# Surrogate-model predictions for possibly hypothetical materials (not simulated directly)

[ML-r2SCAN meta-GGA] amorphous Ni73Zr14Mo13 (remark: a learned potential made the glass): E_form = -0.09 eV per atom
[ML-r2SCAN+rVV10] amorphous Sn71Al29 oxide (remark: a learned potential made the glass): E_form = -2.10 eV per atom
[ML-r2SCAN+rVV10] non-crystalline W0.18Te0.11Se0.71 (remark: a learned potential made the glass): E_form = -0.25 eV per atom
[ML-r2SCAN+rVV10] non-crystalline Nb0.52Ge0.32Y0.16O2.18 (remark: a learned potential made the glass): E_form = -2.66 eV per atom
[ML-r2SCAN+rVV10] non-crystalline silicon boron aluminum oxynitride (B/(Si+B+Al) = 0.3, Al/(Si+B+Al) = 0.27, N/(N+O) = 0.16) (remark: a learned potential made the glass): E_form = -2.54 eV per atom
[ML-r2SCAN meta-GGA] Co70Fe14Nb16 amorphous alloy (remark: a learned potential made the glass): E_form = 0.08 eV per atom
[ML-r2SCAN+rVV10] amorphous Al58Si25Mg17 oxide (remark: a learned potential made the glass): E_form = -3.11 eV per atom
[ML-r2SCAN+rVV10] non-crystalline Y0.79Al0.21O1.5 (remark: a learned potential made the glass): E_form = -3.71 eV per atom
[ML-r2SCAN+rVV10] non-crystalline Si0.51Ca0.24B0.25O1.64 (remark: a learned potential made the glass): E_form = -2.97 eV per atom
[ML-r2SCAN+rVV10] non-crystalline Hf0.69Al0.24Ti0.07O1.88 (remark: a learned potential made the glass): E_form = -3.59 eV per atom
[ML-r2SCAN+rVV10] non-crystalline aluminum boron oxynitride (B/(Al+B) = 0.45, N/(N+O) = 0.25) (remark: a learned potential made the glass): E_form = -2.41 eV per atom
[ML-r2SCAN+rVV10] non-crystalline Hf0.61Mo0.11B0.12H0.16 (mass density 2.146 g cm⁻³) (remark: a learned potential made the glass): E_form = -0.13 eV per atom
[ML-r2SCAN+rVV10] amorphous As37Ge3Zr4Te56 (remark: a learned potential made the glass): E_form = 0.05 eV per atom
[ML-r2SCAN+rVV10] non-crystalline Ge0.34Sb0.05Te0.35Se0.26 (remark: a learned potential made the glass): E_form = -0.04 eV per atom
[ML-r2SCAN+rVV10] a-Zr0.48Ni0.25C0.27 (mass density 2.477 g cm⁻³) (remark: a learned potential made the glass): E_form = -0.28 eV per atom
[ML-r2SCAN+rVV10] amorphous Hf45Al39Si16 oxynitride with 14% N (remark: a learned potential made the glass): E_form = -3.11 eV per atom